Surrogate-model predictions

Task: estimate the ML-r2SCAN+rVV10 result for P42/mnm Ti2N(111) on Fm-3m Pd(100).
Answer: interfacial work of separation 5.02 J/m2

Q: What does ML-r2SCAN+rVV10 give for Pnma NdGaO3(001) on Pnna BiTaO4(110)?
A: The interfacial work of separation is 1.99 J/m2.

Task: estimate the ML-r2SCAN+rVV10 result for Cmcm Hf3AlN(021) on P63/mmc Tc(10-11).
Answer: interfacial work of separation 5.21 J/m2

Q: What does ML-r2SCAN+rVV10 give for Im-3m tungsten(100)/Pm-3m ScPt(110)?
A: The interfacial work of separation is 3.99 J/m2.

Task: estimate the ML-r2SCAN+rVV10 result for R-3c sodium nitrate (0001)/R-3 ZnPdF6(0001).
Answer: interfacial work of separation 0.54 J/m2

Task: estimate the ML-r2SCAN+rVV10 result for Pm-3n Cr3Si(100) on P4/nmm LaSF(001) (remark: this method failed a lab check: work of separation).
Answer: interfacial work of separation 1.49 J/m2

Task: estimate the ML-r2SCAN+rVV10 result for C2/m TaAs2(10-1) on Fdd2 Y3Ge5(010).
Answer: interfacial work of separation 1.47 J/m2

Task: estimate the ML-r2SCAN+rVV10 result for Cd(0001) on V2C(110) (ζ-Fe2N structure) (remark: this method has passed no lab check, and failed one on pairs that react).
Answer: interfacial work of separation 2.27 J/m2

Task: estimate the ML-r2SCAN+rVV10 result for P63/mmc beryllium(0001)/C2/m Ni3Sn4(100).
Answer: interfacial work of separation 2.77 J/m2

Task: estimate the ML-r2SCAN+rVV10 result for C2/c Ta6S(001)/I4/mcm pentaniobium trisilicide (101).
Answer: interfacial work of separation 4.76 J/m2

Task: estimate the ML-r2SCAN+rVV10 result for P-3m1 Co2AlSi2(01-11)/I-42d CaGeN2(100) (remark: this method failed a lab check: work of separation).
Answer: interfacial work of separation 2.44 J/m2

Q: What does ML-r2SCAN+rVV10 give for I4/mmm tungsten disilicide (001)/P4/mmm iron palladium (001)?
A: The interfacial work of separation is 4.43 J/m2.

Task: estimate the ML-r2SCAN+rVV10 result for Fm-3m silver(100)/Pmmn Cu3Sn(100).
Answer: interfacial work of separation 2.05 J/m2

Task: estimate the ML-r2SCAN+rVV10 result for Fd-3m YNi2(111) on Fm-3m SrS(100) (remark: this method failed a lab check: work of separation).
Answer: interfacial work of separation 1.26 J/m2

Task: estimate the ML-r2SCAN+rVV10 result for P63/mmc hafnium(10-11)/P21/c lead sesquioxide (100) (remark: this method failed a lab check: work of separation).
Answer: interfacial work of separation 4.47 J/m2

Q: What does ML-r2SCAN+rVV10 give for C2/c CaGa4O7(20-1)/Pnma tin sesquisulfide (001)?
A: The interfacial work of separation is 0.47 J/m2.

Q: What does ML-r2SCAN+rVV10 give for P4/mmm NbRu(101)/P6/mmm scandium diboride (11-20)?
A: The interfacial work of separation is 4.36 J/m2.

Task: estimate the ML-r2SCAN+rVV10 result for Fd-3m iron(II,III) oxide (110)/Pm-3m MgAg(110).
Answer: interfacial work of separation 1.72 J/m2

Q: What does ML-r2SCAN+rVV10 give for Pm-3m AuZn(111) on P4/mmm MnGa(001)?
A: The interfacial work of separation is 2.99 J/m2.

Task: estimate the ML-r2SCAN+rVV10 result for R-3 Ba2BiSbO6(0001) on 4H SiC(10-10).
Answer: interfacial work of separation 2.14 J/m2

Q: What does ML-r2SCAN+rVV10 give for I4/mmm Sr3Ti2O7(001)/P-3m1 lanthanum oxysulfide (01-11)?
A: The interfacial work of separation is 1 J/m2.

Task: estimate the ML-r2SCAN+rVV10 result for I4/mcm Ta2Ni(211)/Pnma nickel monosilicide (111).
Answer: interfacial work of separation 4.86 J/m2

Task: estimate the ML-r2SCAN+rVV10 result for Fm-3m YB12(111) on Fd-3m ZrW2(111).
Answer: interfacial work of separation 8 J/m2

Q: What does ML-r2SCAN+rVV10 give for Fm-3m TaC(100) on F-43m AlSb(100) (remark: this method failed a lab check: work of separation)?
A: The interfacial work of separation is 1.41 J/m2.

Q: What does ML-r2SCAN+rVV10 give for I4/mmm titanium trialuminide (001)/Fd-3m zinc gallate (100) (remark: this method failed a lab check: work of separation)?
A: The interfacial work of separation is 2.95 J/m2.

Task: estimate the ML-r2SCAN+rVV10 result for R-3m antimony(0001)/Pnma palladium monogermanide (011).
Answer: interfacial work of separation 0.78 J/m2

Q: What does ML-r2SCAN+rVV10 give for R-3m molybdenum diboride (01-12)/R-3m LiRhO2(0001) (remark: this method failed a lab check: work of separation)?
A: The interfacial work of separation is 1.74 J/m2.

Q: What does ML-r2SCAN+rVV10 give for I4/m Hf5Te4(100) on Cmcm NaAlF4(010) (remark: this method failed a lab check: work of separation)?
A: The interfacial work of separation is 0.19 J/m2.

Task: estimate the ML-r2SCAN+rVV10 result for Fm-3m vanadium nitride (100)/Pm-3m TiIr3(111).
Answer: interfacial work of separation 2.81 J/m2

Q: What does ML-r2SCAN+rVV10 give for Pm-3m CuAu3(110) on P63/mmc La(0001)?
A: The interfacial work of separation is 3.38 J/m2.

Q: What does ML-r2SCAN+rVV10 give for Fm-3m lithium iodide (111)/P3121 selenium(10-10)?
A: The interfacial work of separation is 0.26 J/m2.

Q: What does ML-r2SCAN+rVV10 give for Fm-3m PtSn2(111)/Fd-3m carbon(111) (remark: this method failed a lab check: work of separation)?
A: The interfacial work of separation is 2.6 J/m2.